Calculated results with some random noise added

When an yttrium–germanium defect pair (Y(Al)–Ge(Al)) in w-AlN is calculated with approximate HSE06 (remark: the host may rearrange around Ge_Al–Y_Al(-1); the host may rearrange around Ge_Al–Y_Al(-2); some electrons of Ge_Al–Y_Al(-2) may be the host's own; a lower state of Ge_Al–Y_Al(-2) may be missing), the charge-state transition level (−1/−2) referenced to the VBM is 5.62 eV.
We ran approximate HSE06 on Ca on Zr's site next to F on O's site in monoclinic ZrO2 (P21/c) (remark: the host may rearrange around Ca_Zr–F_O(+1)) and found that its charge-state transition level (+1/−1) referenced to the VBM is 1.33 eV.
We ran approximate HSE06 on a silicon–germanium defect pair (Si(N)–Ge(Si)) in beta-Si₃N₄ (P6₃/m) (remark: Ge_Si–Si_N can rearrange into a lower defect) and found that its charge-state transition level (+3/+2) referenced to the VBM is 0.81 eV.
When Mg on Ga's site next to a vacancy of Ga in zinc-blende GaP (F-43m) is calculated with approximate HSE06 (remark: Mg_Ga–v_Ga(0) can rearrange into a lower defect; Mg_Ga–v_Ga(-1) can rearrange into a lower defect; Mg_Ga–v_Ga can rearrange into a lower defect), the charge-state transition level (0/−1) referenced to the VBM is 0.47 eV.